Machine-learning estimates, not calculations

According to surrogate HSE06, Ti diffusing interstitially in Si₃N₄ (P6₃/m, No. 176) (β-phase, +1 charge state) has a migration barrier of 0.91 eV. At the ML-estimated HSE06 level, Ba on La's site next to interstitial Cu in hexagonal La2O3 (P-3m1) shows a pairing energy ((Ba_La–Cuᵢ)•• from Ba_La× + Cuᵢ••, > 0 is attractive) of 0.41 eV. At the surrogate HSE06 level, a F–N defect pair (F_Si–N_C) in 4H-SiC shows a pairing energy ((F_Si–N_C)× from F_Si′ + N_C•, > 0 is attractive) of 2.33 eV. According to ML-predicted HSE06, a Ga–Sn defect pair (Ga_Zn–Sn_Zn) in wurtzite ZnO (P6₃mc, No. 186) has a pairing energy ((Ga_Zn–Sn_Zn)• from Ga_Zn• + Sn_Zn• + e⁻, > 0 is attractive) of -0.05 eV. At the ML-estimated HSE06 level, Li on Sn's site next to S on O's site in rutile SnO2 (P42/mnm) shows a pairing energy (neutral pair from neutral constituents, > 0 is attractive) of 4.18 eV. At the ML-predicted r²SCAN level, migration of the P_O–V_O pair in In₂O₃ (Ia3̄, No. 206) (bixbyite, +1 charge state) shows a migration barrier of 2.28 eV. According to ML-predicted HSE06, an In–O defect pair (In_Hf–Oᵢ) in HfZrO₄ (Pc, No. 7) (ordered alloy) (remark: shallow levels aren't counted) has a transition level (+/-) below Ec of 4.36 eV. At the ML-HSE06 level, a Na–Sc defect pair (Na_Ce–Sc_Ce) in ceria (CeO₂) shows a pairing energy (neutral pair from neutral constituents, > 0 is attractive) of 1.07 eV. According to surrogate HSE06, a Nb–vacancy defect pair (Nb_Ga–V_Ga) in wurtzite GaN has a pairing energy (neutral pair from neutral constituents, > 0 is attractive) of 4.36 eV. At the ML-estimated r²SCAN level, Be migration by the interstitial mechanism in AlAs (F-43m) (zinc-blende, charge +2) shows a migration barrier of 0.49 eV. At the ML-estimated HSE06 level, Pd on Si's site next to interstitial Mn in diamond cubic Si (Fd-3m) (remark: shallow levels aren't counted) shows a double donor level (2+/+) above Ev of 0.04 eV. According to estimated HSE06, a Mo–Zr defect pair (Mo_Hf–Zr_Hf) in polar orthorhombic HfO₂ (Pca2₁, No. 29) (remark: shallow levels aren't counted) has a double donor level (2+/+) below Ec of 3.37 eV.